Surrogate-model predictions

C2/c LaNbO4(010) on I41/amd ZrSiO4(110)
functional: surrogate r2SCAN+rVV10
W_sep: 0.7 J/m^2

cubic K2O(110) grown on cubic Ge(110)
functional: surrogate r2SCAN+rVV10
W_sep: 1.3 J/m^2

hexagonal Ru(10-10) grown on rock-salt LiI(100)
functional: surrogate r2SCAN+rVV10
remark: this method failed a lab check: work of separation
W_sep: 1.3 J/m^2

hexagonal NbSe2(0001) grown on orthorhombic PtGe2(110)
functional: surrogate r2SCAN+rVV10
W_sep: 0.6 J/m^2

β′-NbRu(111) grown on orthorhombic ZrTe5(010)
functional: surrogate r2SCAN+rVV10
W_sep: 2.1 J/m^2

CoAl(110) on Sb2O3(100) (valentinite structure)
functional: surrogate r2SCAN+rVV10
remark: this method failed a lab check: a work of adhesion's change between two substrates
W_sep: 0.7 J/m^2

Fm-3m Ca(110) on Fm-3m Co2FeAl(110)
functional: surrogate r2SCAN+rVV10
W_sep: 2.3 J/m^2

P63/mmc Tc(0001) on P-6m2 MoP(10-10)
functional: surrogate r2SCAN+rVV10
W_sep: 4.3 J/m^2

cubic TaN(100) grown on cubic LaMg2(100)
functional: surrogate r2SCAN+rVV10
W_sep: 2.1 J/m^2

bcc Nb(111) grown on zinc-blende BeTe(111)B
functional: surrogate r2SCAN+rVV10
remark: this method failed a lab check: work of separation
W_sep: 2.4 J/m^2

tetragonal TaO2(100) grown on hexagonal CuS(0001)
functional: surrogate r2SCAN+rVV10
W_sep: 0.5 J/m^2

α-V3S(110) grown on tetragonal Zr9S2(001)
functional: surrogate r2SCAN+rVV10
W_sep: 3.1 J/m^2

orthorhombic BaTiO3(100) grown on orthorhombic Ba2PdF6(100)
functional: surrogate r2SCAN+rVV10
W_sep: 1.5 J/m^2

L12 ScRh3(100) grown on tetragonal ZrAl3(001)
functional: surrogate r2SCAN+rVV10
W_sep: 6.6 J/m^2

Cu(001)/LiF(001) interface
functional: surrogate r2SCAN+rVV10
remark: this method failed a lab check: a work of adhesion's change between two substrates
W_sep: 0.4 J/m^2

Pm-3m ScPt3(111) on Fm-3m Co2FeSi(110)
functional: surrogate r2SCAN+rVV10
W_sep: 3.9 J/m^2